Machine-learning estimates, not calculations

Within surrogate HSE06, a complex of a silicon atom occupying a gallium lattice site and a molybdenum atom occupying a gallium lattice site (Si_Ga–Mo_Ga) in wurtzite GaN [P6₃mc] is found to have an association energy (p-type limit, E_F = E_v, positive means attraction) of -1.44 eV.
Within ML-HSE06, a complex of an indium atom occupying a zinc lattice site and a gallium atom occupying an oxygen lattice site (In_Zn–Ga_O) in wurtzite ZnO is found to have an association energy (p-type limit, E_F = E_v, positive means attraction) of -1.26 eV.
A complex of a cobalt interstitial defect and a substitutional phosphorus atom (Coᵢ–P_Si) in diamond cubic Si was studied in ML-HSE06, where its association energy ((P_Si–Coᵢ)× from P_Si• + Coᵢ× + e⁻, positive means attraction) equals 0.24 eV.
Within ML-HSE06, a complex of a native oxygen interstitial and oxygen on the gallium site (Oᵢ–O_Ga) in monoclinic Ga₂O₃ is found to have an association energy (neutral pair from neutral constituents, positive means attraction) of 2.04 eV.
A complex of a hydrogen interstitial defect and an yttrium atom occupying a silicon lattice site (Hᵢ–Y_Si) in hafnon (HfSiO₄) was studied in ML-HSE06, where its association energy ((Y_Si–Hᵢ)× from Y_Si′ + Hᵢ•, positive means attraction) equals 0.92 eV.
Within ML-predicted HSE06, Na on Hf's site next to Se on O's site in HfZrO4 [Pc] (an ordered alloy) is found to have an association energy ((Na_Hf–Se_O)• from Na_Hf′ + Se_O••, positive means attraction) of 3.3 eV.
Within ML-predicted HSE06, a complex of a phosphorus atom occupying a zirconium lattice site and a germanium atom occupying a zirconium lattice site (P_Zr–Ge_Zr) in baddeleyite (ZrO₂) is found to have an association energy ((Ge_Zr–P_Zr)′′′ from Ge_Zr′′ + P_Zr′, positive means attraction) of 0.21 eV.
A complex of a lithium interstitial defect and a tungsten atom occupying a molybdenum lattice site (Liᵢ–W_Mo) in 2H-MoS₂ [P6₃/mmc] was studied in surrogate HSE06, where its association energy ((W_Mo–Liᵢ)• from W_Mo× + Liᵢ•, positive means attraction) equals -0.13 eV.